Estimates for ideal, clean interfaces

Calculations on F-43m ErAuSn(110) on Fm-3m Mg2Si(110) with estimated r2SCAN+rVV10 yield a work of separation of 2.24 J/m².